# Learned estimates of DFT results for known or invented materials (not first-principles results)

hexagonal LaScHf2N2 [P6_3/mmc], (20-21) surface plane | ML-r²SCAN | surface energy: 1.44 J m⁻²
Al5Sb4P [P21], N on P's site | ML-r2SCAN with HSE06 band edges (remark: further charges may be stable) | trap level E$_t$ − E$_v$ (0/1−): 1.41 eV
Pd$_2$ZnSb [Fm$\bar{3}$m] | ML-r²SCAN | free-carrier plasma frequency: 6.15 eV
Al$_3$Hf$_2$La$_5$ [Cmcm], neutral Hf vacancy, Hf-rich | ML-r²SCAN | formation enthalpy: 1.55 eV
CdPd$_2$Sr$_2$(0 0 1) surface [C2/c] | ML-r²SCAN | electron work function: 2.82 eV
Ca4ZnGe2N6 [Pna21], at 300 K | ML-r²SCAN | κ$_L$ (isotopically pure): 2.32 W/m·K
AlHgLi$_2$Br$_6$(2 1 1) surface [Fm$\bar{3}$m] | ML-r2SCAN+rVV10 | electron work function: 5.55 eV
SrScCoSi$_3$Pd$_8$ [P$\bar{6}$2m] | ML-r²SCAN | resistivity ρ at 300 K: 33.6 μΩ-cm